Estimated by a model fitted to DFT

crystal  space group  case  theory  remark  result
monoclinic hafnium dioxide  -  pair made of a Sn-on-Hf substitution and K in an interstitial position  ML-predicted HSE06  -  pairing energy (Sn_Hf^2- + K_i^+ ⇌ (Sn_Hf–K_i)^-, positive if bound) 0.8 eV
3C-carborundum  -  pair made of a Cl-on-Si substitution and a vacancy on the C sublattice  estimated HSE06  shallow levels aren't counted  triple donor level (2+/3+) above Ev 0.35 eV
diamond-cubic carbon  -  vacancy-assisted diffusion of substitutional Ti on C sites, q = -2  ML-HSE06  -  migration barrier 7.57 eV
monoclinic zirconium oxide  P21/c  pair made of a Cd-on-Zr substitution and a W-on-Zr substitution  ML-HSE06  shallow levels aren't counted  donor level (0/+) below Ec 4.41 eV
monoclinic gallia  -  pair made of an In-on-Ga substitution and a Sb-on-Ga substitution  estimated HSE06  -  pairing energy (In_Ga^0 + Sb_Ga^0 ⇌ (In_Ga–Sb_Ga)^0, positive if bound) 0.03 eV
zinc-blende ZnS  F-43m  Sn on Zn's site next to a vacancy of Zn  estimated HSE06  -  pairing energy (Sn_Zn^2+ + V_Zn^0 ⇌ (Sn_Zn–V_Zn)^2+, positive if bound) 0.64 eV
AlN (aluminium nitride)  -  pair made of a Sc-on-Al substitution and a Se-on-N substitution  ML-predicted HSE06  -  pairing energy (Sc_Al^0 + Se_N^3+ ⇌ (Sc_Al–Se_N)^3+, positive if bound) 0.5 eV
alpha-tin(II) oxide  -  pair made of a Nb-on-Sn substitution and Mn in an interstitial position  ML-HSE06  -  pairing energy (EF = Ev + Eg/2, positive if bound) -0.12 eV
alpha-quartz silicon(IV) oxide  -  pair made of a Ga-on-Si substitution and an Y-on-Si substitution  ML-estimated HSE06  -  pairing energy (Ga_Si^- + Y_Si^0 ⇌ (Ga_Si–Y_Si)^-, positive if bound) 0.61 eV
θ-aluminium oxide  -  pair made of a F-on-O substitution and a Ti-on-Al substitution  surrogate HSE06  -  pairing energy (EF = Ev + Eg/2, positive if bound) -0.21 eV
rutile (titanium(IV) oxide)  -  pair made of a La-on-Ti substitution and a N-on-O substitution  surrogate HSE06  -  pairing energy (La_Ti^- + N_O^4+ ⇌ (La_Ti–N_O)^3+, positive if bound) 0.39 eV
Ge (germanium)  -  pair made of a substitutional Sn atom and N in an interstitial position  surrogate HSE06  -  pairing energy (p-type limit, EF = Ev, positive if bound) 0.22 eV
wurtzite GaN  P63mc  Ca on Ga's site next to Se on N's site  estimated HSE06  -  pairing energy (neutral pair from neutral constituents, positive if bound) 3.11 eV
rhombohedral yttrium oxide fluoride  -  migration of the Sn interstitial, q = 0  ML-r²SCAN  -  migration barrier 1.49 eV
tetragonal strontium titanium oxide  -  pair made of Cr in an interstitial position and Li in an interstitial position  ML-predicted HSE06  -  pairing energy (neutral pair from neutral constituents, positive if bound) 0.1 eV
bixbyite indium sesquioxide  Ia-3  pair made of an Ag-on-In substitution and a Ti-on-In substitution  ML-estimated HSE06  shallow levels aren't counted  double donor level (+/2+) above Ev 0.22 eV
h-boron nitride  P63/mmc  pair made of Be in an interstitial position and Co in an interstitial position  ML-estimated HSE06  shallow levels aren't counted  acceptor level (-/0) below Ec 0.58 eV
molybdenite (molybdenum(IV) sulfide)  P63/mmc  pair made of a B-on-Mo substitution and a Ge-on-Mo substitution  estimated HSE06  shallow levels aren't counted  acceptor level (-/0) above Ev 0.14 eV
CaF2 (calcium difluoride)  Fm-3m  pair made of a Ge-on-Ca substitution and O in an interstitial position  ML-predicted HSE06  -  pairing energy (Ge_Ca^2+ + O_i^- ⇌ (Ge_Ca–O_i)^+, positive if bound) 1.7 eV
InGaZnO4 (indium gallium zinc oxide)  P2/m  pair made of a Hf-on-Ga substitution and a vacancy on the In sublattice, ordered alloy structure  ML-predicted HSE06  -  pairing energy (neutral pair from neutral constituents, positive if bound) 2.05 eV
orthorhombic yttrium(III) fluoride  -  migration of the Se interstitial, q = -2  surrogate r²SCAN  -  migration barrier 1.12 eV
rhombohedral lanthanum aluminum oxide  R-3c  pair made of a Ga-on-O substitution and a vacancy on the O sublattice  ML-HSE06  -  pairing energy (p-type limit, EF = Ev, positive if bound) -0.93 eV
diamond cubic Si  Fd-3m  Mn on Si's site next to N on Si's site  ML-predicted HSE06  -  pairing energy (Mn_Si^0 + N_Si^- ⇌ (Mn_Si–N_Si)^-, positive if bound) 1.48 eV
β-trisilicon tetranitride  -  pair made of a Sn-on-Si substitution and a Zr-on-Si substitution  surrogate HSE06  -  pairing energy (neutral pair from neutral constituents, positive if bound) -0.09 eV